All values below are estimates from a machine-learned model of what the named method would give, not calculations or measurements. Some random noise has been added.

The ML-estimated r2SCAN result for the segregation energy of substitutional N at the Si(110) face beneath a layer of Zr₅Te₄ (relaxed from COD 8101423) (remark: an idealized interface) is about -3.6 eV.
System: an extra W atom between lattice sites in the interfacial region of ZrNi₂Si₂/Si(100) (remark: an idealized interface); functional: ML-estimated r2SCAN; interface segregation energy (lowest-energy interface site minus semiconductor bulk site): -2.3 eV.
For interstitial Na at the interface that Si(110) forms with La (fcc) (remark: an idealized interface), the solute segregation energy (energy with the dopant at its preferred interface site less that with it in the semiconductor) expected from ML-estimated r2SCAN is about -0.6 eV.
For reference, the ML-estimated r2SCAN interface segregation energy for a single Cr interstitial at the interface that Ge(100) forms with RhSi (remark: an idealized interface) is -2.3 eV.
The best-site segregation energy that ML-estimated r2SCAN assigns to an interface between W and Ge(111) containing interstitial Li (remark: an idealized interface) is -0.7 eV.
